Properties predicted by machine learning for possibly hypothetical materials

We ran ML-r2SCAN+rVV10 with HSE06 band edges on a film of Sc(0001) on NaF(110) (rock salt structure) and found that its Schottky barrier to the conduction band is 1.3 eV.

We ran ML-r2SCAN+rVV10 with HSE06 band edges on a film of Ni(001) on Bi2O3(−101) (bismite structure) and found that its Schottky barrier to the conduction band is 1.5 eV.

We ran ML-r2SCAN+rVV10 with HSE06 band edges on a film of RuAl(110) on SnO2-terminated BaSnO3(001) (cubic perovskite structure) and found that its Schottky barrier to the conduction band is -0.3 eV.

We ran ML-r2SCAN+rVV10 with HSE06 band edges on a film of Ta(110) on SnO2(110) (rutile structure) and found that its Schottky barrier to the conduction band is -0.5 eV.

We ran ML-r2SCAN+rVV10 with HSE06 band edges on a film of In(101) on BP(110) (zinc blende structure) and found that its Schottky barrier to the conduction band is 1.3 eV.

We ran ML-r2SCAN+rVV10 with HSE06 band edges on a film of V(110) on LiGaO2(010) (β-NaFeO2 structure) and found that its Schottky barrier to the conduction band is 0.8 eV.

We ran ML-r2SCAN+rVV10 with HSE06 band edges on a film of Cr(110) on SrO(110) (rock salt structure) and found that its Schottky barrier to the conduction band is 0.9 eV.

We ran ML-r2SCAN+rVV10 with HSE06 band edges on a film of Ir(001) on CaO(110) (rock salt structure) and found that its Schottky barrier to the conduction band is 2.5 eV.

When Cu3Au(111) on Ca-ended CaZrO3(010) (orthorhombic perovskite structure) is calculated with ML-r2SCAN+rVV10 with HSE06 band edges, the Schottky barrier to the conduction band is 2.3 eV.

When a film of Na(110) on SrMoO4(112) (scheelite structure) is calculated with ML-r2SCAN+rVV10 with HSE06 band edges, the Schottky barrier to the conduction band is 0.4 eV.

We ran ML-r2SCAN+rVV10 with HSE06 band edges on a film of CoAl(110) on Sn-terminated SrSnO3(010) (orthorhombic perovskite structure) and found that its Schottky barrier to the conduction band is 0.6 eV.

When a film of Nb(110) on Na2O(111) (antifluorite structure) is calculated with ML-r2SCAN+rVV10 with HSE06 band edges, the Schottky barrier to the conduction band is 2.3 eV.

We ran ML-r2SCAN+rVV10 with HSE06 band edges on a film of Au(111) on CaZrO3(001) (orthorhombic perovskite structure) and found that its Schottky barrier to the conduction band is 2.7 eV.

When a film of Cd(0001) on ThO2(110) (fluorite structure) is calculated with ML-r2SCAN+rVV10 with HSE06 band edges, the Schottky barrier to the conduction band is 2.9 eV.

We ran ML-r2SCAN+rVV10 with HSE06 band edges on a film of Fe(110) on LaPO4(010) (monazite structure) and found that its Schottky barrier to the conduction band is 3.2 eV.

When a film of Ag(001) on KBr(001) (rock salt structure) is calculated with ML-r2SCAN+rVV10 with HSE06 band edges, the Schottky barrier to the conduction band is 2.2 eV.